Estimated by a model fitted to DFT

{"formula": "TiAl(101)/VSi-ended V₃Si(001) stack", "xc": "surrogate r²SCAN+rVV10", "remark": "this method has passed no lab check, and failed one on pairs that react", "work of separation [J/m²]": 4.18}
{"formula": "cubic KMgF₃(110) on rhombohedral TlBiS₂(0001)", "xc": "surrogate r²SCAN+rVV10", "work of separation [J/m²]": 0.22}
{"formula": "hexagonal NbAu₂(10-11) on tetragonal TiAl(110)", "xc": "surrogate r²SCAN+rVV10", "work of separation [J/m²]": 3.4}
{"formula": "tetragonal Y₂BiO₂(101) on CuAu-type NbIr(110)", "xc": "surrogate r²SCAN+rVV10", "work of separation [J/m²]": 2.54}
{"formula": "rhombohedral perovskite CsGeI₃(11-20) on rhombohedral RbErO₂(0001)", "xc": "surrogate r²SCAN+rVV10", "work of separation [J/m²]": 0.23}
{"formula": "α-BaCu₂Se₂(101) on hexagonal CaIn₂P₂(0001)", "xc": "surrogate r²SCAN+rVV10", "work of separation [J/m²]": 1.48}
{"formula": "I4/mcm Cr5B3(001) on R-3m NaLuS2(10-14)", "xc": "surrogate r²SCAN+rVV10", "remark": "this method failed a lab check: work of separation", "work of separation [J/m²]": 2.11}
{"formula": "Pd(001)/MgF₂(110) stack", "xc": "surrogate r²SCAN+rVV10", "remark": "this method failed a lab check: a work of adhesion's change between two substrates", "work of separation [J/m²]": 0.63}
{"formula": "tetragonal CuGaSe₂(110) on cubic K₂SiF₆(110)", "xc": "surrogate r²SCAN+rVV10", "work of separation [J/m²]": 0.26}
{"formula": "face-centered cubic Al(100) on orthorhombic PbBr₂(001)", "xc": "surrogate r²SCAN+rVV10", "remark": "this method failed a lab check: work of separation", "work of separation [J/m²]": 0.38}
{"formula": "hexagonal Sm(0001) on stannite-type Cu₂CdGeTe₄(001)", "xc": "surrogate r²SCAN+rVV10", "remark": "this method failed a lab check: work of separation", "work of separation [J/m²]": 2.04}
{"formula": "Fm-3m ZrB12(111) on P6/mmm SrPd5(0001)", "xc": "surrogate r²SCAN+rVV10", "work of separation [J/m²]": 4.58}
{"formula": "face-centered cubic Pd(110) on cubic YPt₃(110)", "xc": "surrogate r²SCAN+rVV10", "work of separation [J/m²]": 3.75}
{"formula": "cubic GaAs(110) on tetragonal BaTiO₃(100)", "xc": "surrogate r²SCAN+rVV10", "work of separation [J/m²]": 0.54}
{"formula": "Fm-3m VN(100) on I-42d MgGeP2(101)", "xc": "surrogate r²SCAN+rVV10", "remark": "this method failed a lab check: work of separation", "work of separation [J/m²]": 1.03}
{"formula": "ReO3-type ScF₃(110) on cubic Rb₂TeCl₆(110)", "xc": "surrogate r²SCAN+rVV10", "work of separation [J/m²]": 0.31}